Estimates, from a fitted model

Columns: ML-estimated E_g [eV]; ML-estimated melting point [K]; ML-estimated static dielectric constant; ML-estimated bulk modulus B [GPa]; ML-estimated Debye θ [K]
GaN$_{0.92}$As$_{0.08}$ = 2.57 2037 10 181 594
CrY$_4$SbS$_9$ = 1.27 1565 18 67 308
Ge$_{0.87}$RuSi$_{0.13}$ = 0.22 1729 46 184 395
CdNd$_2$S$_4$ = 2.36 1707 14 70 242
Cs$_2$Zr$_3$Sb$_2$O$_{10}$ = 3.74 1534 23 67 321
Li$_{1.01}$Cu$_{0.99}$ZnSnS$_4$ = 1.82 1217 9 58 318
Li$_{0.1}$Zn$_{0.9}$Ge$_{1.2}$Ga$_{0.8}$N$_3$ = 3.15 1724 10 176 594
Rb$_3$LaF$_6$ (Fm-3m) = 9.18 1229 7.0 29.6 220
Tl$_2$SeI$_6$ = 1.22 557 15 16.9 104
K2ZnY(SH)S3 = 3.43 1108 10 31.1 261
PdNb2O4Se2 = 0.76 1443 23 84 289
Cs27Tb3ZnTe18S = 2.52 1059 7.6 13.8 108
La$_{12}$Sc$_{10}$Ba$_8$O$_{41}$ = 5.01 2320 27 123 421
Sb$_{0.6}$Bi$_{0.4}$Te$_2$ = 0.20 836 120 38.4 155
ZrNa$_2$Rb$_2$S$_3$O$_9$ = 4.87 1060 8 37.3 340
GdBi$_2$Cl$_{0.7}$I$_{0.3}$O$_4$ = 2.24 1436 23 74 269